Values estimated by a neural network for possibly hypothetical materials (not calculations).

Cl$_2$MgO$_2$ (100) surface (P2$_1$/c) by ML-r2SCAN+rVV10 => ionization energy 7.58 eV
LaNa$_2$SbSe$_4$ (1$\bar{1}$2) surface (P$\bar{1}$) by ML-r2SCAN => ionization energy 4.89 eV
Fr3RhH6 (Fm-3m), (331) surface by ML-r2SCAN => ionization energy 3.35 eV
LuGaO3 (P63/mmc), (11-22) surface by ML-r2SCAN+rVV10 => ionization energy 6.16 eV
Li2Ge3O4 (R-3m), (0001) surface by ML-r2SCAN => ionization energy 4.31 eV
ZnHg8Cd7O16 (C2/m), (120) surface by ML-r2SCAN => ionization energy 5.23 eV
PdSe2 (P21/c), (100) surface by ML-r2SCAN+rVV10 => ionization energy 5.19 eV
AgAs$_{14}$Au$_2$Mg$_7$O$_{46}$Ti$_7$ (011) surface (P1) by ML-r2SCAN+rVV10 => ionization energy 6.01 eV
AlSi4As (Pmn21), (110) surface by ML-r2SCAN+rVV10 => ionization energy 5.07 eV
Hf$_2$O$_6$Te (021) surface (P2$_1$) by ML-r2SCAN => ionization energy 6.42 eV
CaLiSb (110) surface (F$\bar{4}$3m) by ML-r2SCAN => ionization energy 4.19 eV
SiS$_2$ (silicon(IV) sulfide) (P4$_2$/nmc), (001) surface plane by ML-r2SCAN+rVV10 => ionization energy 5.91 eV
Bi3GaO6 (Cmc21), (110) surface by ML-r2SCAN => ionization energy 5.66 eV
RhO(OH) (rhodium(III) oxide hydroxide) (Pmn2$_1$), (110) surface plane by ML-r2SCAN+rVV10 => ionization energy 5.08 eV
Al$_3$Ge$_4$Sb$_3$Se$_3$Sn$_3$ (0001) surface (R$\bar{3}$m) by ML-r2SCAN => ionization energy 4.48 eV
Cu$_4$O$_4$Ti (101) surface (I$\bar{4}$2m) by ML-r2SCAN => ionization energy 5.11 eV